Machine-learning estimates, not calculations

SiGe, ordered as zinc blende (the real alloy is random), As_Si substitution next to Bi replacing a Ge atom
functional: surrogate HSE06
remark: shallow levels aren't counted
+2/+1 thermodynamic level (from VBM): 0.69 eV

Cu2O (Pn-3m), Mo interstitial in the +4 charge state, cuprite
functional: ML-HSE06
migration barrier: 1.12 eV

bixbyite In2O3, Sc_In-Ti_In complex
functional: ML-predicted HSE06
binding energy of the pair in charge state +1: 0.07 eV

wurtzite ZnO, Si_Zn substitution paired with a nickel atom at an interstitial site
functional: ML-predicted HSE06
remark: shallow levels aren't counted
+3/+2 level relative to the VBM: 1.16 eV

crystalline InGaZnO4, with Ga and Zn ordered in rows, Hf on In's site next to Li on In's site
functional: ML-estimated HSE06
pair binding energy for a Fermi level at the valence band's top: -0.04 eV

wurtzite AlN, vacancy of Al next to interstitial N
functional: surrogate HSE06
binding energy in the neutral charge state: 4.38 eV

bulk hexagonal BN, nearest-neighbor pair of a missing B atom and a Na_B substitution
functional: ML-predicted HSE06
binding energy (positive if they attract) (between neutral defects): 4.54 eV

hexagonal La2O3, N on O's site next to Sn on La's site
functional: ML-estimated HSE06
binding energy (attraction positive) for N_O(+2) + Sn_La(+1) → N_O–Sn_La(+3): 0.75 eV

monoclinic HfO2 (P21/c), Cu on Hf's site next to Si on O's site
functional: estimated HSE06
remark: shallow levels aren't counted
-2/-3 thermodynamic level (from VBM): 3.91 eV

2H-WSe2 (P63/mmc), I on Se's site next to Zr on W's site
functional: surrogate HSE06
remark: shallow levels aren't counted
location of ε(0/-1) above the valence band edge: 0.15 eV

rutile (TiO2), F on O's site next to N on O's site
functional: ML-predicted HSE06
reaction energy gain for F_O(0) + N_O(-1) → F_O–N_O(-1): -0.02 eV

c-Si, Hf_Si substitutional defect in the first coordination shell of substitutional Be on the Si site
functional: surrogate HSE06
remark: shallow levels aren't counted
-1/-2 thermodynamic level below the CBM: 0.6 eV